Estimates, from a fitted model

For each compound: ML-estimated band gap [eV]; ML-estimated static dielectric constant
PbW₂O₆ is 1.67, 36
V₀.₈Cu₃Bi₄P₁.₂O₁₄ is 2.14, 21
Zn₀.₅₄S₀.₇Ga₀.₄₆P₀.₃ is 2.66, 10
Lu(GaS₂)₃ is 2.95, 11
Cs0.8Na0.2YbS2 is 2.74, 12
Ge0.19TePb0.81 is 0.29, 340
Be₀.₉₈Mg₀.₀₂Se is 3.96, 7.4
Ta0.99Nb0.01O2F is 4.03, 63
Zn₃LiPb₂O₆ is 2.58, 24
Ni0.97Cu0.03F2 is 5.60, 4.6
CsTbHgTe₃ is 1.69, 14
Cl2PbSSb is 2.01, 37
BaNaB4.5Ga0.5O9 is 4.28, 6.9
Cd₀.₁Ca₀.₉O (Fm3̄m) is 5.71, 13
EuZnSiS₄ is 2.69, 9
SrZnC₂S₆ is 3.48, 9
BaAg2Sn0.9Si0.1S4 is 1.84, 12
Ba₂Cd₂Ag₄Si₃O₁₂ is 2.90, 12
Ir₂O₇ is 1.04, 14
Rb7Ag5S6 is 2.40, 7.6
BaZnGeS₄ is 3.55, 9
In₀.₄CuGa₀.₆Se₂ is 1.32, 11
Li₄YAgO₄ is 3.82, 14
LiLaS₂ is 3.08, 17